trigonal Sr3TaAu2S3F6 (space group No. 156) | ML-r2SCAN meta-GGA | bare plasma frequency ωpl: 1.83 eV
orthorhombic Mg2GeAs4 (space group No. 62), V_As | ML-r2SCAN with HSE06 band edges (remark: further charges may be stable) | (0/-) charge transition level above the VBM: 0.65 eV
monoclinic SrAgSn4 (space group No. 11) | ML-r2SCAN meta-GGA | formation energy from the elements: -0.22 eV per atom
amorphous Si90Fe10 oxynitride with 28% N | ML-r2SCAN meta-GGA (remark: a learned potential made the glass) | zero-frequency dielectric constant: 5.58
trigonal TlYCoTe3 (space group No. 156) | ML-r2SCAN+rVV10 | mh: 0.78 mₑ
RuAl(110)/Al2O3(100) (β-gallia type) interface | ML-r2SCAN+rVV10 (remark: this method failed a lab check) | reversible work per unit area to separate the interface into two free surfaces: 0.65 J/m2
cubic Cd3Mg3Te2O12 (space group No. 230), neutral V_O, in the oxygen-rich limit | ML-r2SCAN meta-GGA | defect formation enthalpy ΔHf: 3.44 eV
P4/mmm FePt(001) on a P42/mnm MgF2(100) substrate | ML-r2SCAN+rVV10 with HSE06 band edges (remark: this method failed a lab check) | n-type SBH: 2.75 eV
HgAgScSe3 (space group P21/m) | ML-r2SCAN+rVV10 | incompressibility: 42.9 GPa
orthorhombic NaBaP3O9 (space group No. 19), Cl_O, optimal growth conditions for forming the defect | ML-r2SCAN with HSE06 band edges (remark: further charges may be stable) | formation energy with the Fermi level at midgap: 1.63 eV
Fm-3m Al(100) on an I-42d CuAlS2(101) substrate | ML-r2SCAN+rVV10 with HSE06 band edges (remark: this method failed a lab check) | n-type SBH: 1.55 eV
ScTaP (space group Pnma) | ML-r2SCAN meta-GGA | bare plasma frequency ωpl: 2.96 eV